Learned estimates of DFT results for real and hypothetical materials (not simulated directly)

Task: estimate the ML-r2SCAN with HSE06 band edges result for VSn2 on a GaN (0001) substrate (remark: this method failed a lab check).
Answer: n-type Schottky barrier height 0.57 eV